Q: What does ML-r2SCAN give for a TiS contact on GaAs (001)?
A: The areal energy density of the interface is 0.85 J/m².

Task: estimate the ML-r2SCAN result for Tl<sub>2</sub>Sb<sub>2</sub>O(PO<sub>4</sub>)<sub>2</sub> (C2/c).
Answer: m<sub>h</sub>* 2.35 m_0

Task: estimate the ML-r2SCAN result for a (0 1 0) slab of Ta<sub>3</sub>S (tantalum sulfide) (C2/m).
Answer: E<sub>vac</sub> − E<sub>F</sub> 3.98 eV

Q: What does ML-r2SCAN give for the (101) surface of Ta3TiP2Pt9 (P42/mnm)?
A: The surface formation energy is 1.66 J/m².

Q: What does ML-r2SCAN give for Al<sub>5</sub>GeO<sub>9</sub> (P-1)?
A: The enthalpy of formation is -2.97 eV/atom.

Task: estimate the ML-r2SCAN result for amorphous Co70Fe20B10 (remark: a learned potential made the glass).
Answer: mass density (ρ) 8.37 g/cm3

Task: estimate the ML-r2SCAN result for a (0001) slab of Sc<sub>2</sub>BiSe (scandium bismuth selenide) (P6<sub>3</sub>/mmc).
Answer: E<sub>vac</sub> − E<sub>F</sub> 4.36 eV

Task: estimate the ML-PBEsol result for a (1 1 0) slab of U-Pd-Sn compound U<sub>2</sub>Pd<sub>2</sub>Sn (P4/mbm).
Answer: E<sub>vac</sub> − E<sub>F</sub> 4.01 eV

Task: estimate the ML-r2SCAN+rVV10 result for KC<sub>3</sub>H<sub>3</sub>O<sub>3</sub> (2L) (remark: this method failed a lab check).
Answer: work of separation W<sub>sep</sub> 0.223 J/m²

Task: estimate the ML-r2SCAN+rVV10 with HSE06 band edges result for TbHg (110)/Cs<sub>2</sub>P<sub>3</sub> (001) (remark: this method failed a lab check; 4f levels left out).
Answer: electron barrier height 1.25 eV

Task: estimate the ML-r2SCAN+rVV10 with HSE06 band edges result for ZrW<sub>2</sub> (110)/GaAs (110) (remark: this method failed a lab check).
Answer: electron barrier height 0.60 eV

Task: estimate the ML-r2SCAN+rVV10 result for Cu<sub>2</sub>MnGeTe<sub>2</sub>Se<sub>2</sub> (Fmm2) (remark: without LO-TO splitting).
Answer: ω<sub>max</sub>(Γ) 246 1/cm

Task: estimate the ML-r2SCAN result for caesium hydrogen sulphate (P2_1/c, monoclinic).
Answer: high-frequency dielectric constant 2.26

Task: estimate the ML-r2SCAN+rVV10 result for Dy<sub>2</sub>CdTe<sub>4</sub> (dysprosium cadmium telluride) (Fd-3m) (T = 300 K).
Answer: isotopically pure κ<sub>ph</sub> 2.27 W/(m K)

Q: What does ML-r2SCAN+D4 give for Cu2MnTe4 (P-3m1)?
A: The shear modulus G is 13.6 GPa.

Q: What does ML-HSE06 + spin-orbit coupling give for Hg0.375Zn0.625S0.9375Se0.0625/In0.5Al0.5As0.625P0.375 on InP(001) (remark: this method failed a lab check)?
A: The valence band discontinuity ΔE<sub>v</sub> (positive if higher in the first layer) is -0.43 eV.

Task: estimate the ML-r2SCAN+rVV10 result for ErZn<sub>9</sub>InW<sub>3</sub>O<sub>21</sub> (C2/c).
Answer: bulk modulus B 158 GPa

Q: What does ML-r2SCAN+rVV10 give for C<sub>14</sub>H<sub>10</sub>O<sub>10</sub> (P-1) (T = 300 K)?
A: The isotopically pure κ<sub>ph</sub> is 2.18 W/(m K).

Q: What does ML-r2SCAN+rVV10 with HSE06 band edges give for R3m Sb2TeSe2(0001) on I41/amd YVO4(100)?
A: The valence band discontinuity ΔE<sub>v</sub> (positive if higher in the film) is 3.51 eV.

Q: What does ML-DD-RSH-CAM give for vanadium replacing silicon in Os<sub>2</sub>Si<sub>3</sub> (osmium silicide) (Pbcn) (remark: further charges may be stable)?
A: The (-/0) acceptor level above the valence band is 0.77 eV.

Task: estimate the ML-r2SCAN result for Ba<sub>5</sub>GaRu<sub>2</sub>O<sub>11</sub> (barium gallium ruthenium oxide) (Pnma).
Answer: ε<sub>s</sub> 21.2

Q: What does ML-r2SCAN+rVV10 with HSE06 band edges give for Cmcm Y3Ge4(001) on F-43m BAs(100) (remark: this method failed a lab check)?
A: The electron barrier height is 1.43 eV.

Q: What does ML-revTPSS give for Al<sub>5</sub>N<sub>4</sub> (aluminum nitride) (Cmc2<sub>1</sub>)?
A: The predicted E<sub>gap</sub> is 0.00 eV.

Task: estimate the ML-r2SCAN result for the Fe-Ir compound FeIr (P6<sub>3</sub>/mmc).
Answer: ħω_p 3.75 eV